Formula; Functional; Remark; Schottky barrier Φ_n [eV]
TiB2 (0001) (P6/mmm) contact on InP (111)B (F-43m); ML-r2SCAN+rVV10 with HSE06 band edges; this method failed a lab check; 0.34
Ti6O (0001) (P-31c) contact on Nd2O2S (0001) (P-3m1); ML-r2SCAN+rVV10 with HSE06 band edges; "this method failed a lab check; 4f levels left out"; 0.58
Hf5Te4 (110) (I4/m) contact on Nd2O2Te (103) (I4/mmm); ML-r2SCAN+rVV10 with HSE06 band edges; "this method failed a lab check; 4f levels left out"; 0.64
NiSi2 (111) (Fm-3m) contact on ThCu2P2 (10-11) (P-3m1); ML-r2SCAN+rVV10 with HSE06 band edges; this method failed a lab check; -0.01
Ag (100) (Fm-3m) contact on NaCl (110) (Fm-3m); ML-r2SCAN+rVV10 with HSE06 band edges; this method failed a lab check; 2.56
P63/mmc TiSe(10-10) on Ibam Ba2ZnBi2(010); ML-r2SCAN+rVV10 with HSE06 band edges; this method failed a lab check; 0.34
P-6m2 MoP(10-11) on I41/amd LuVO4(110); ML-r2SCAN+rVV10 with HSE06 band edges; this method failed a lab check; 0.49
Pm-3m TmMg(110) on R-3m Sr3P2O8(0001); ML-r2SCAN+rVV10 with HSE06 band edges; "this method failed a lab check; 4f levels left out"; 2.16
PdCoO2 (0001) (R-3m) contact on BaZrO3 (110) (Pm-3m), coincidence cell 2; ML-r2SCAN+rVV10 with HSE06 band edges; this method failed a lab check; 1.54
SrSn (010) (Cmcm) contact on SrCaSi (100) (Pnma); ML-r2SCAN+rVV10 with HSE06 band edges; this method failed a lab check; 0.22
I4/mmm TiGa3(112) on F-43m SiGe(110); ML-r2SCAN+rVV10 with HSE06 band edges; this method failed a lab check; 0.76
Nb3Te4 (10-10) (P63/m) contact on LaNbO4 (110) (C2/c); ML-r2SCAN+rVV10 with HSE06 band edges; this method failed a lab check; 1.40
P63/mmc Ti(10-10) on Fm-3m Li2O(111); ML-r2SCAN+rVV10 with HSE06 band edges; this method failed a lab check; 2.41
Ag (100) (Fm-3m) contact on BaGeO3 (001) (P212121); ML-r2SCAN+rVV10 with HSE06 band edges; this method failed a lab check; 1.59
RuAl (100) (Pm-3m) contact on BaMg2P2 (10-11) (P-3m1); ML-r2SCAN+rVV10 with HSE06 band edges; this method failed a lab check; 0.20
P-6m2 TaN(10-10) on P63/mmc LiO(11-20); ML-r2SCAN+rVV10 with HSE06 band edges; this method failed a lab check; 1.65
P6/mmm SrAg5(10-10) on Ia-3 In2O3(110); ML-r2SCAN+rVV10 with HSE06 band edges; this method failed a lab check; -0.31
SrHg (110) (Pm-3m) contact on SrO (100) (Fm-3m); ML-r2SCAN+rVV10 with HSE06 band edges; this method failed a lab check; 1.17
BaMoO3 (100) (Pm-3m) contact on Ba2CaWO6 (001) (I4/m); ML-r2SCAN+rVV10 with HSE06 band edges; this method failed a lab check; 0.63
CuAl (001) (C2/m) contact on AlGaN2 (010) (Pmc21) [wurtzite (10-10)]; ML-r2SCAN+rVV10 with HSE06 band edges; this method failed a lab check; 1.99
ScB2 (10-11) (P6/mmm) contact on GaSb (110) (F-43m); ML-r2SCAN+rVV10 with HSE06 band edges; this method failed a lab check; 0.40
Hf2Ge (101) (I4/mcm) contact on Cu3VSe4 (100) (P-43m), coincidence cell 3; ML-r2SCAN+rVV10 with HSE06 band edges; this method failed a lab check; 0.58
Ir (111) (Fm-3m) contact on ScN (100) (Fm-3m); ML-r2SCAN+rVV10 with HSE06 band edges; this method failed a lab check; 0.16
P63/mcm Zr5Al3C(0001) on I-42m Cu2ZnGeS4(110), fit 2; ML-r2SCAN+rVV10 with HSE06 band edges; this method failed a lab check; 0.64
R-3m Bi(0001) on F-43m CdSe(110), fit 2; ML-r2SCAN+rVV10 with HSE06 band edges; this method failed a lab check; 0.05
ScSe (100) (Fm-3m) contact on LaSF (001) (P4/nmm); ML-r2SCAN+rVV10 with HSE06 band edges; this method failed a lab check; -0.36
WC (10-10) (P-6m2) contact on BaO2 (110) (I4/mmm); ML-r2SCAN+rVV10 with HSE06 band edges; this method failed a lab check; 2.58
CrB4 (100) (Pnnm) contact on CdS (110) (F-43m); ML-r2SCAN+rVV10 with HSE06 band edges; this method failed a lab check; 0.13
Pm-3m RuAl(100) on Fm-3m PbS(100); ML-r2SCAN+rVV10 with HSE06 band edges; this method failed a lab check; 0.02
W (100) (Im-3m) contact on RbNdSe2 (0001) (R-3m); ML-r2SCAN+rVV10 with HSE06 band edges; "this method failed a lab check; 4f levels left out"; 2.42
VNi3 (001) (I4/mmm) contact on Sr3Ti2O7 (001) (I4/mmm); ML-r2SCAN+rVV10 with HSE06 band edges; this method failed a lab check; -0.02
Nb2GaC (0001) (P63/mmc) contact on CaCN2 (01-12) (R-3m); ML-r2SCAN+rVV10 with HSE06 band edges; this method failed a lab check; 1.74